Machine-learning estimates, not calculations

3C-SiC, Ga_Si-Cl_Si associate by ML-predicted HSE -> binding energy for (Cl_Si-Ga_Si) (q = 0) formed from Cl_Si (q = +1) + Ga_Si (q = -1) (energy cost of separating the pair) 0.74 eV
m-ZrO2, Ti_Zr-In_Zr associate by ML-predicted HSE (remark: shallow levels aren't counted) -> (0/−1) charge transition level above the VBM 0.67 eV
beta-Ga2O3 in C2/m, #12, O_i-Na_Ga associate by ML-predicted HSE (remark: shallow levels aren't counted) -> (+2/+1) charge transition level above the VBM 0.61 eV
orthorhombic Si2N2O in Cmc2_1, #36, diffusion of interstitial lutetium, orthorhombic, charge state +3 by ML-predicted HSE -> migration barrier 1.41 eV
polar orthorhombic HfO2 in Pca2_1, #29, F_i-Te_O associate by surrogate HSE -> binding energy for neutral pair from neutral constituents (energy cost of separating the pair) 1.48 eV
wurtzite ZnO in P63mc, Sn on Zn's site next to interstitial Be by surrogate HSE (remark: shallow levels aren't counted) -> (+4/+2) charge transition level above the VBM 1.51 eV
hexagonal Si3N4 in P6_3/m, #176, diffusion of interstitial helium, β-phase, charge state +2 by ML-estimated r²SCAN -> migration barrier 0.28 eV
Ge, Li_i-As_Ge associate by ML-predicted HSE -> binding energy for neutral pair from neutral constituents (energy cost of separating the pair) 0.05 eV